These calculated values have been blurred a little, so none is exact

- 4H-SiC [P63mc], P on Si's site next to a vacancy of Si: approximate HSE06 (remark: P_Si–v_Si can rearrange into a lower defect; v_Si(-4) may not be converged; v_Si can rearrange into a lower defect) E<sub>bind</sub> (energy cost of separating the pair) for P<sub>Si</sub><sup>•</sup> + V<sub>Si</sub>′′′′ → (P<sub>Si</sub>-V<sub>Si</sub>)′′′ 1.93 eV
- β-Ga2O3 [C2/m], C on O's site next to Ca on Ga's site: approximate HSE06 E<sub>bind</sub> (energy cost of separating the pair) for Fermi energy at the conduction band edge -0.8 eV
- monoclinic HfO<sub>2</sub> [P2<sub>1</sub>/c, No. 14], pair made of a hafnium vacancy and tungsten replacing hafnium: approximate HSE06 (remark: the host may rearrange around W_Hf–v_Hf(+1); W_Hf–v_Hf can rearrange into a lower defect; the host may rearrange around v_Hf(-1)) E<sub>bind</sub> (energy cost of separating the pair) for W<sub>Hf</sub><sup>••</sup> + V<sub>Hf</sub>′ → (W<sub>Hf</sub>-V<sub>Hf</sub>)<sup>•</sup> 0.97 eV
- HfZrO4 [Pc], La on Zr's site next to W on Hf's site, an ordered alloy: approximate HSE06 (remark: La_Zr–W_Hf(-7) may not be converged; some electrons of La_Zr–W_Hf(-7) may be the host's own; the host may rearrange around La_Zr–W_Hf(-7); some electrons of W_Hf(-6) may be the host's own; W_Hf(-6) may not be converged; the host may rearrange around W_Hf(-6)) E<sub>bind</sub> (energy cost of separating the pair) for La<sub>Zr</sub>′ + W<sub>Hf</sub>′′′′′′ → (La<sub>Zr</sub>-W<sub>Hf</sub>)′′′′′′′ -0.35 eV
- α-quartz SiO<sub>2</sub> [P3<sub>2</sub>21, No. 154], pair made of a silicon vacancy and phosphorus replacing silicon: approximate HSE06 (remark: P_Si–v_Si(-3) may not be converged; v_Si(-4) may not be converged) E<sub>bind</sub> (energy cost of separating the pair) for P<sub>Si</sub><sup>•</sup> + V<sub>Si</sub>′′′′ → (P<sub>Si</sub>-V<sub>Si</sub>)′′′ 4.4 eV
- wurtzite GaN [P6<sub>3</sub>mc, No. 186], pair made of a nitrogen vacancy and iron replacing gallium: approximate HSE06 E<sub>bind</sub> (energy cost of separating the pair) for Fe<sub>Ga</sub><sup>×</sup> + V<sub>N</sub><sup>•</sup> → (Fe<sub>Ga</sub>-V<sub>N</sub>)<sup>•</sup> -0.29 eV
- InGaZnO<sub>4</sub> [P2/m, No. 10], pair made of a zinc vacancy and lithium replacing zinc, atomically ordered alloy: approximate HSE06 (remark: the host may rearrange around Li_Zn–v_Zn(0); the host may rearrange around v_Zn(0)) E<sub>bind</sub> (energy cost of separating the pair) for neutral pair from neutral constituents 0.75 eV